| formula | space group | functional | energy separation to the next valence band of the same spin [eV] |
|---|---|---|---|
| Ca2NiWO6 | P21/c | ML-r²SCAN+U | 0.000 |
| La2PbMoO6 | R-3 | ML-r²SCAN+U | 0.212 |
| RbCa2Fe2F11 | I4/mmm | ML-r²SCAN+U | 0.003 |
| BaSc2VO5 | Immm | ML-r²SCAN+U | 0.102 |
| MgCo3(As2O7)2 | P2_1/c | ML-r²SCAN+U | 0.002 |
| GdLu(AsO4)2 | I-4m2 | ML-r²SCAN | 0.022 |
| Ra3Mn2TiO9 | C2/m | ML-r²SCAN+U | 0.007 |
| FrCeSe2 | R-3m | ML-r²SCAN+rVV10 | 1.548 |
| Y2MnSe4 | Fd-3m | ML-r²SCAN+rVV10 | 0.007 |
| NaCu2(SeO4)2(OH)2 | C2/m | ML-r²SCAN | 0.136 |
| Ge2NpO4 | Pbam | ML-r²SCAN | 0.007 |
| TlCoF7 | Pnma | ML-r²SCAN | 0.000 |
| CsKCo2Br8 | P1 | ML-r²SCAN+U+rVV10 | 0.008 |
| Y6Cu3SnPt2O18 | P1 | ML-r²SCAN | 0.065 |
| Mn11Fe(CsO4)12 | Pm | ML-r²SCAN+U | 0.032 |
| Ba6Mg3ReNi3Pt2O18 | P-1 | ML-r²SCAN | 0.061 |
| CrNpS4 | C2/m | ML-r²SCAN+rVV10 | 0.132 |
| LiSr3MoO6 | C2/c | ML-r²SCAN+U | 0.000 |
| BaIn2CrF8 | P-1 | ML-r²SCAN+U | 0.213 |
| Li6NiNbS8 | P-43m | ML-r²SCAN+rVV10 | 0.036 |
| Mg6Co3GaO12 | C2 | ML-r²SCAN+U | 0.016 |
| CaMnSi2Se6 | C2/c | ML-r²SCAN | 0.012 |
| Pb3NiAlO6 | C2/c | ML-r²SCAN+U | 0.015 |
| K3LiCr2S4O4 | R3 | ML-r²SCAN | 0.049 |
| EuH2GeO4 | P-1 | ML-r²SCAN | 0.004 |
| Ra2CeRuO6 | Fm-3m | ML-r²SCAN | 0.690 |
| Tm2Cu2O5 | P-1 | ML-r²SCAN | 0.010 |
| BaCeCl5 | C2/c | ML-r²SCAN+U | 0.008 |
| 6H-Ba3LuRu2O9 | - | ML-r²SCAN | 0.011 |
| Ba3MnTi2O9 | P-3m1 | ML-r²SCAN+U | 0.000 |
| ZnLaCoAcO6 | P-1 | ML-r²SCAN+U | 0.011 |
| Mo9O17 | P-1 | ML-r²SCAN+U | 0.032 |